However they are worded, all statements below give machine-learned estimates of the named method's results, not calculations or measurements. Some random noise has been added.

The surrogate r2SCAN best-site segregation energy (interface minus semiconductor interior) for interstitial Ag at the interface of Si(001) with an overlayer of Hf4CuSi4 (relaxed from COD 7213544) (remark: an idealized interface) is about -2.6 eV.
We report the surrogate r2SCAN+rVV10 impurity-modified work of separation for Ti(0001) deposited over O at a coverage of 1/4 ML on Sr-ended orthorhombic perovskite-type SrHfO3(010) (remark: this method failed a lab check: a work of adhesion's change between two substrates) as 1.8 J/m².
For reference, the surrogate HSE06 neutral binding energy (referenced to the two isolated neutral defects, positive if pairing is favoured) for S substituting for O directly beside the Se_O substitutional defect in HfO2 (P21/c) is 0.4 eV.
System: a defect pair in GaN with one B atom in an interstitial position next to a single Br atom replacing N; functional: surrogate HSE06; neutral-state binding energy: about 0.0 eV.
The surrogate HSE06 functional places the pair binding energy (energy of the isolated neutral defects minus that of the neutral pair) for Ge containing Ta at a site normally held by Ge and an empty Ge lattice site as nearest neighbours at 2.13 eV.
For the Cd(0001)-on-B-ended Mo2B(001) (CuAl2 structure) interface carrying 4.1e14 atoms/cm² of F (remark: this method has passed no lab check, and failed one on pairs that react), the surrogate r2SCAN+rVV10 interfacial work of separation (both surfaces relaxed, impurity retained by the one that binds it more strongly) is 1.65 J/m2.
The solute segregation energy (energy with the dopant at its preferred interface site less that with it in the semiconductor) obtained with surrogate r2SCAN for the Ta3Au/Si(110) interface with substitutional Te on the Si site (remark: an idealized interface) is about -2.1 eV.
For the dopant segregation energy for the Pt7Cu (relaxed from COD 9017665)/Si(110) heterointerface hosting one Bi atom in place of a host Si atom (remark: an idealized interface), the surrogate r2SCAN value is -0.8 eV.
